Predictions of a model fitted to DFT for materials that may not exist (not calculations):

When CaHfTaIr2 in I-4m2 is calculated with ML-r2SCAN, the bulk modulus is 146 GPa.
When a Li-for-Mg substitution in ordered Mg0.5Cd0.5Te0.25Se0.75 in C2 is calculated with ML-DD-RSH-CAM (remark: further charges may be stable), the transition level above valence band (+1/0) is 0.29 eV.
We ran ML-r2SCAN on I in Cu at 850 K and found that its free energy of segregation to grain boundaries is -1.26 eV.
We ran ML-r2SCAN on a (001)-oriented LiZn4P3 surface in P4/n and found that its ionization potential is 4.00 eV.
We ran ML-r2SCAN on Ba2CaZr2O7 in I4/mmm and found that its hole mass is 2.69 m_e.
We ran ML-r2SCAN on K2Li3B3 in P6/mmm and found that its estimated band gap is 0.00 eV.
When Rb8Ti3H3S4 in P4/mmm is calculated with ML-r2SCAN, the bulk modulus is 18.0 GPa.
When an Au (001) coating on X2 oxyorthosilicate-type Y2SiO5 (001) is calculated with ML-r2SCAN+rVV10 with HSE06 band edges, the electron barrier is 4.09 eV.
We ran ML-r2SCAN on Sc2Al2GeO8 in P2/m and found that its estimated band gap is 4.16 eV.
When a (103)-oriented MgFe6Ga6 surface in Immm is calculated with ML-r2SCAN, the surface energy is 1.65 J/m2.
We ran ML-r2SCAN with HSE06 band edges on the AlN (0001)–VH2 interface (remark: this method failed a lab check) and found that its electron barrier is 1.54 eV.
We ran ML-r2SCAN+rVV10 on LiGeSi3As4 in P2/m (remark: without LO-TO splitting) and found that its highest zone-center phonon is 476 cm-1.
We ran ML-r2SCAN with HSE06 band edges on a S-for-O substitution in LaGaO3 in R-3c (optimal growth conditions for forming the defect) (remark: further charges may be stable) and found that its formation energy with Fermi level in mid gap is 2.93 eV.
We ran ML-r2SCAN with HSE06's shift on amorphous TiO2-doped Lu2O3 (24.6 mol% TiO2) (remark: a learned potential made the glass; this method failed a lab check) and found that its estimated Tauc gap is 4.44 eV.
When SrIr2Zn2B in P4/mmm is calculated with ML-r2SCAN, the bulk modulus is 132 GPa.
When the cubic TbAs (100)/tetragonal AgIn5Se8 (001) interface is calculated with ML-r2SCAN+rVV10 (remark: this method failed a lab check), the work of separation is 0.67 J/m².
When NiHf2O6 in P21 is calculated with ML-r2SCAN+U, the formation energy is -2.74 eV/atom.
When crystalline HfMoC2 deposited on a-HfSiO4, with 2 interfacial O atoms per nm² is calculated with ML-r2SCAN (remark: a learned potential made the glass; this method failed a lab check), the effective work function is 4.62 eV.
When the trigonal Ge2Sb2Te5 (0001)/tetragonal Bi2O2Te (101) heterojunction is calculated with ML-r2SCAN+rVV10 with HSE06 band edges, the valence offset (film less substrate) is -0.14 eV.
When amorphous MgO/Al2O3/B2O3-doped SiO2 (16.1 mol% MgO, 4.3 mol% Al2O3 and 3.2 mol% B2O3) is calculated with ML-r2SCAN (remark: a learned potential made the glass), the static dielectric constant is 4.79.
When AgZrGe2O7 in C2 is calculated with ML-r2SCAN, the static dielectric constant is 16.8.
When a Sn-for-In substitution in InAsS4 in I-4 (optimal growth conditions for forming the defect) is calculated with ML-r2SCAN+rVV10 with HSE06 band edges (remark: further charges may be stable), the formation energy with Fermi level in mid gap is 0.60 eV.
We ran ML-r2SCAN+rVV10 on amorphous Ti84Al16 oxide (remark: a learned potential made the glass) and found that its formation energy is -3.28 eV/atom.
We ran ML-HSE06 on a Nb vacancy defect in Ag3NbS4 in Amm2 (remark: further charges may be stable) and found that its transition level above valence band (0/-1) is 1.08 eV.